Machine-learning estimates:

[an ML model of a dielectric-dependent hybrid + SOC] KxNa1−xNbO3 (x = 0.5)–PbTiO3 heterointerface (substrate: KTa0.5Nb0.5O3(001)) (remark: this method failed a lab check): valence-band offset (K0.5Na0.5NbO3 minus PbTiO3) = -0.99 eV